Machine-learning estimates, not calculations

Fe migration by the interstitial mechanism in GaN (P63mc) (wurtzite, charge +3) was studied in estimated HSE06, where its migration barrier equals 1.55 eV. Within ML-HSE06, one Mg atom in place of a host Hf atom paired with Ba occupying one Hf site at nearest-neighbour distance in HfO2 (Pca21) (remark: shallow levels aren't counted) is found to have a 0/-2 thermodynamic level (from VBM) of 1.44 eV. Mn_Al bound to a nearest-neighbour Al vacancy [-3] in α-Al2O3 was studied in ML-predicted HSE06, where its energy barrier for diffusion (excluding formation) equals 2.53 eV. Scandium substituting for silicon next to an oxygen atom at an interstitial site in 4H-SiC was studied in ML-predicted HSE06, where its E_B (neutral) equals 1.33 eV.